# Output of a DFT surrogate for real and hypothetical materials

We ran ML-r2SCAN with HSE06's shift on amorphous Hf60Y36Ag4 oxide (remark: a learned potential made the glass; this method failed a lab check) and found that its predicted E<sub>Tauc</sub> is 5.12 eV.
When the junction between ZnCdTe (25% Zn) and In<sub>0.125</sub>Ga<sub>0.875</sub>As<sub>0.6875</sub>P<sub>0.3125</sub>, strained to Al<sub>0.5625</sub>Ga<sub>0.4375</sub>Sb (001) is calculated with ML-HSE06+SOC (remark: this method failed a lab check), the valence band discontinuity ΔE<sub>v</sub> (positive if higher in Zn<sub>0.25</sub>Cd<sub>0.75</sub>Te) is -0.21 eV.
When amorphous Ge<sub>6</sub>Sb<sub>32</sub>P<sub>6</sub>Te<sub>56</sub> is calculated with ML-r2SCAN with HSE06's shift (remark: a learned potential made the glass; this method failed a lab check), the predicted E<sub>Tauc</sub> is 0.63 eV.
When PtAl(100)/LaN(100) is calculated with ML-r2SCAN+rVV10 with HSE06 band edges (remark: this method failed a lab check), the electron injection barrier is -0.39 eV.